Approximate values from a learned model for real and hypothetical materials (not calculations).

| Compound | Space group | Method | Imaginary part of the dielectric constant due to interband transitions at 1.5 eV |
|---|---|---|---|
| Au₂Ir₄Cr₁₆BeHf | Cmmm | ML-r²SCAN | 32.0 |
| CdPdY₄ | P1 | ML-r²SCAN | 22.6 |
| Ta₇O₈ | P-1 | ML-r²SCAN | 12.9 |
| ZrHf₅N₅ | C2/m | ML-r²SCAN | 25.8 |
| AlGa₃La | I4mm | ML-r²SCAN | 32.9 |
| Au₂PdY₅ | Pbam | ML-r²SCAN | 21.4 |
| HfGeRu₂ | P4/mmm | ML-r²SCAN | 20.8 |
| La₄Cu₇P₂₁Pt₈ | I4/mmm | ML-r²SCAN | 11.7 |
| Ag₁₁NiAl₃Zr | P-1 | ML-r²SCAN | 27.6 |
| Sn₄AuS₈ | Cm | ML-r2SCAN+rVV10 | 1.99 |
| Pd₇CuGa₆Ca₄ | Pm | ML-r²SCAN | 20.0 |
| Y2Co2Zn | I41/amd | ML-r²SCAN | 29.2 |